Estimated by a model fitted to DFT

c-In2O3, Ca at a site normally held by In and Sn on the In sublattice side by side / ML-predicted HSE06 / binding energy (positive if they attract) (Ca_In(-1) + Sn_In(+1) → Ca_In–Sn_In(0)) 0.47 eV